Task: estimate the ML-r²SCAN+rVV10 result for monolayer TiS3 on Os(0001).
Answer: rigid work of separation 2.99 J/m²

Task: estimate the ML-r²SCAN+rVV10 result for a Hf (0001) contact to WSe2 monolayer.
Answer: rigid work of separation 1.67 J/m²

Q: What does ML-r²SCAN+rVV10 give for monolayer phosphorene on Pd(111)?
A: The rigid work of separation is 2.81 J/m².

Q: What does ML-r²SCAN+rVV10 give for an In (001) contact to ZrNCl monolayer?
A: The rigid work of separation is 0.29 J/m².